Estimates from a network trained on simulations for known or invented materials (not calculations).

MgIr2 on GaN(000-1) by ML-DFT (r2SCAN) → interfacial energy γ 1.31 J m-2
In2Te5 (space group I4/m), (110) surface by an ML model of the study of adsorption in HSE06+D4 (starting from r²SCAN+rVV10's structures) → CO adsorption energy (HSE06+D4) -0.25 eV
ZnBaAsF (space group #129), germanium at the arsenic position (Ge$_{As}$) by ML-hybrid DFT (HSE06) (remark: further charges may be stable) → (0/−) defect level above the top of the valence band 0.49 eV
Re$_{2}$V$_{2}$Al$_{6}$HfGe$_{3}$ (space group #115) by ML-r²SCAN, quasi-harmonic to first order → average linear CTE at 300 K (r2SCAN) 8.5 10⁻⁶/K
(10-11)-oriented PbRh$_{3}$Ge$_{2}$ surface (space group #189) by ML-DFT (r2SCAN) → surface formation energy 1.36 J m-2
(100)-oriented Pt$_{2}$AgSe$_{4}$ surface (space group #227) by ML-RPBE → adsorption energy of atomic hydrogen at the GGA-RPBE level -0.13 eV
TaIrO$_{4}$ (space group #65) by ML-DFT (r2SCAN) → estimated bandgap 0.07 eV
GaAs$_{1-x}$Sb$_{x}$ (x = 0.3125)/In$_{x}$Al$_{1-x}$P (x = 0.25) heterojunction on a (001) In$_{0.27}$Ga$_{0.73}$As substrate by ML-HSE06 with spin–orbit coupling (remark: this method failed a lab check) → E$_{v}$(GaAs$_{0.6875}$Sb$_{0.3125}$) - E$_{v}$(In$_{0.25}$Al$_{0.75}$P) 1.05 eV
Tl(0001)/Si$_{2}$N$_{2}$O(010) interface by ML-r²SCAN+rVV10 with HSE06 band edges → Schottky barrier height for electrons 4.14 eV
Zr$_{4}$Al$_{3}$Se (space group #166) by ML-DFT (r2SCAN) → G 48.7 GPa
Fe3Ti2 (space group R-3m), (10-14) surface by ML-DFT (r2SCAN) → ΔE_O* (r2SCAN) -2.75 eV
(2-1-11)-oriented Rh$_{7}$Mg$_{2}$Sb$_{6}$ surface (space group #162) by ML-DFT (r2SCAN) → WF 4.49 eV